Values estimated by a neural network (not first-principles results):

Zr8Ru3Zn (P4/mmm), (101) surface / ML-RPBE / E_ads(O) from RPBE: -2.9 eV
TiAu2 (I4/mmm), (103) surface / ML-r2SCAN / DFT-r2SCAN adsorption energy of atomic hydrogen: -0.3 eV
In2SrAs2 (10-10) surface (P6_3/mmc, hexagonal) / ML-RPBE / E_ads(H) from RPBE: 0.1 eV
Fe3GeSe2 (0001) surface (P6_3/mmc, hexagonal) / ML-r2SCAN / DFT-r2SCAN adsorption energy of atomic oxygen: 2.0 eV
NiBaP (100) surface (P4/nmm, tetragonal) / ML-r2SCAN / H2O adsorption energy (r2SCAN): -0.8 eV
Mn2Ba3O8 (01-18) surface (R-3m, rhombohedral) / an ML model of the study of adsorption in HSE06 (starting from r2SCAN's structures) / HSE06 adsorption energy of OH: 1.0 eV
NaYSe2O6 (110) surface (Pna2_1, orthorhombic) / an ML model of the study of adsorption in HSE06+D4 (starting from r2SCAN's structures) / H2O adsorption energy (HSE06+D4): -1.0 eV
Th4TiN4 (110) surface (I4/m, tetragonal) / an ML model of the study of adsorption in HSE06 (starting from r2SCAN's structures) / hydrogen adsorption energy calculated with the HSE06 hybrid functional: -0.9 eV
Zn2Fe13NiPt5 (R3m), (11-20) surface / an ML model of the study of adsorption in HSE06+D4 (starting from r2SCAN's structures) / E_ads(H) from HSE06+D4: -0.8 eV
SnZn2Sc (110) surface (Fm-3m, cubic) / ML-RPBE / E_ads(C) from RPBE: 2.6 eV
YVSi (210) surface (Pnma, orthorhombic) / ML-RPBE / E_ads(C) from RPBE: 1.6 eV
GaNi4CoTe2 (01-12) surface (R-3m, rhombohedral) / an ML model of the study of adsorption in HSE06+D4 (starting from r2SCAN's structures) / E_ads(O) from HSE06+D4: 1.1 eV